Output of a DFT surrogate for real and hypothetical materials

[ML-r²SCAN+rVV10] sodium hexafluoroindate [No. 14]: crystal binding energy relative to isolated atoms = 4.08 eV/atom